{"compound": "amorphous Si56Ga22K22 oxynitride with 39% N", "method": "ML-r2SCAN+rVV10", "remark": "a learned potential made the glass", "mass per unit volume [g/cm3]": 3.08}
{"compound": "Fe₂Na₂RbOF₇", "space_group": "No. 2", "method": "ML-r2SCAN", "formation energy per atom [eV atom⁻¹]": -2.71}
{"compound": "Pm3̄m RuAl(111)/Pnma BaI₂(001) Schottky contact", "method": "ML-r2SCAN+rVV10 with HSE06 band edges", "remark": "this method failed a lab check", "n-SBH [eV]": 1.35}
{"compound": "monolayer PdS2 on graphite", "method": "ML-r2SCAN+rVV10 with HSE06 band edges", "remark": "this method failed a lab check", "n-SBH [eV]": 0.65}
{"compound": "Pd₆NbMg", "space_group": "No. 225", "system": "Va_Nb×, Nb-rich regime", "method": "ML-r2SCAN", "defect formation energy [eV]": 2.75}
{"compound": "ordered KBr₀.₈Cl₀.₂", "space_group": "No. 166", "method": "ML-r2SCAN+rVV10", "average electron effective mass [m_0]": 0.40}
{"compound": "ordered Rb₀.₁₂₅Na₀.₈₇₅H₂SI", "space_group": "No. 2", "method": "ML-r2SCAN+rVV10", "hole effective mass [m_0]": 4.5}
{"compound": "junction between AlAs and GaAs₀.₈₇₅P₀.₁₂₅, pseudomorphic on AlP(110)", "method": "ML-HSE06 + spin-orbit coupling", "remark": "this method failed a lab check", "barrier height for electrons going from AlAs to GaAs₀.₈₇₅P₀.₁₂₅ [eV]": 0.47}